Approximate values from a learned model for real and hypothetical materials (not simulated directly).

Crystal, Method, Remark, Electron barrier [eV]
Zr3Au on a GaP (110) substrate, ML-r2SCAN with HSE06 band edges, this method failed a lab check, 1.09
ScP on a 4H-SiC (0001) substrate, ML-r2SCAN with HSE06 band edges, this method failed a lab check, 1.46
HfSi2 on a F-terminated diamond (110) substrate, ML-r2SCAN with HSE06 band edges, this method failed a lab check, 0.52
Ti2N on a ZnO (0001) substrate, ML-r2SCAN with HSE06 band edges, this method failed a lab check, -0.42
ZrGa on a GaAs (001) substrate, ML-r2SCAN with HSE06 band edges, this method failed a lab check, 0.58
LaCu2 on a ZnO (000-1) substrate, ML-r2SCAN with HSE06 band edges, this method failed a lab check, -0.09
ScPt on a GaN (10-10) substrate, ML-r2SCAN with HSE06 band edges, this method failed a lab check, 0.76
Ti3Pt5 on a F-terminated diamond (001) substrate, ML-r2SCAN with HSE06 band edges, this method failed a lab check, 0.82
VN on a Ga2AsP (001) substrate, ML-r2SCAN with HSE06 band edges, this method failed a lab check, 1.22
FeAl on an AlN (10-10) substrate, ML-r2SCAN with HSE06 band edges, this method failed a lab check, 2.60
PtSi on a ZnO (0001) substrate, ML-r2SCAN with HSE06 band edges, this method failed a lab check, -0.55
LaGa2 on an InP (110) substrate, ML-r2SCAN with HSE06 band edges, this method failed a lab check, 0.17
TiGa3 on c-BN(001), ML-r2SCAN with HSE06 band edges, this method failed a lab check, 3.02
Ti5Sn3 on a diamond (001) substrate, ML-r2SCAN with HSE06 band edges, this method failed a lab check, 3.78
VAu2 on an AlN (0001) substrate, ML-r2SCAN with HSE06 band edges, this method failed a lab check, 2.60
VNi3 on a GaN (0001) substrate, ML-r2SCAN with HSE06 band edges, this method failed a lab check, 0.79
Mg2Er on an InAs (110) substrate, ML-r2SCAN with HSE06 band edges, this method failed a lab check; 4f levels left out, -0.58
Ti2Cu3 on a GaN (10-10) substrate, ML-r2SCAN with HSE06 band edges, this method failed a lab check, 0.58
PdH on a ZnO (10-10) substrate, ML-r2SCAN with HSE06 band edges, this method failed a lab check, 0.16
VAu2 on a diamond (001) substrate, ML-r2SCAN with HSE06 band edges, this method failed a lab check, 4.11
LaRh3 on a Ge (110) substrate, ML-r2SCAN with HSE06 band edges, this method failed a lab check, 0.64
Mg2Y on a GaN (10-10) substrate, ML-r2SCAN with HSE06 band edges, this method failed a lab check, 0.83
Yb on an AlN (000-1) substrate, ML-r2SCAN with HSE06 band edges, this method failed a lab check, 2.15
NiBi2 on a GaN (10-10) substrate, ML-r2SCAN with HSE06 band edges, this method failed a lab check, 1.17